Estimates, from a fitted model

Columns: ML-estimated thermal conductivity [W/(m K)]; ML-estimated energy of formation [eV per atom]; ML-estimated characteristic Debye temperature [K]
MgGeP$_{2}$ (I-42d, No. 122) | 21, -0.41, 397
Si$_{0.45}$Ge$_{0.55}$ | 72, -0.04, 455
Sm3Al5O12 | 8, -3.65, 638
B$_{3}$Dy$_{7}$Mg$_{4}$O$_{13}$S$_{6}$ | 2.9, -3.05, 369
Sr$_{3}$Li$_{3}$Al$_{3}$Ga$_{2}$Cl$_{24}$ | 0.70, -2.06, 211
MnCr$_{2}$Se$_{4}$ | 2.9, -0.76, 255
BaBe2As2 | 4.2, -0.74, 348
ZnIn$_{2}$AgSbSe$_{6}$ | 0.59, -0.50, 185
Ca$_{1.8}$Sr$_{0.2}$WO$_{4}$ | 3.1, -2.87, 421
GaSe3 | 1.6, -0.48, 195
Ce$_{2}$EuO$_{4}$ | 2.4, -3.64, 343
Al$_{3}$CrSn (R-3, No. 148) | 4.2, -0.12, 399
BCdP$_{3}$Ge | 7.9, -0.14, 398
La2Br | 7.4, -1.16, 176
Br3Mn | 1.2, -0.98, 151
Mn$_{3}$Se$_{6}$Si$_{2}$ (P-31c, No. 163) | 3.1, -0.70, 198
Gd6FeTe2 | 2.1, -0.78, 186
BiPtCl7 | 0.9, -0.75, 147
LiY0.83Lu0.17F4 | 4.6, -4.06, 412
Al$_{0.9}$Ga$_{0.1}$N (P6$_{3}$mc, No. 186) | 29, -1.56, 893
Ce$_{2}$Zr$_{6}$FeNi$_{7}$P$_{6}$ | 3.9, -1.05, 390
CrInS$_{3}$ | 2.0, -0.82, 288
NaTl$_{3}$Te$_{2}$ | 0.45, -0.45, 110
CrP1.98N0.02 (Pnnm) | 14, -0.42, 738
SrKZr$_{2}$F$_{11}$ | 1.2, -3.95, 291
Ca$_{2}$CoS$_{3}$ | 2.0, -1.69, 325
Eu$_{0.94}$Sr$_{0.06}$O | 2.2, -3.15, 343
Ce$_{4}$Mn$_{2}$Pd$_{5}$ | 4.1, -0.66, 177
Er$_{3}$Cr$_{7}$Co$_{3}$S$_{18}$ | 1.8, -1.16, 351
AsNbNi | 5.0, -0.59, 366
Al0.62B0.38N | 24, -1.42, 1047
Ga$_{3}$AsS$_{3}$ | 2.7, -0.82, 298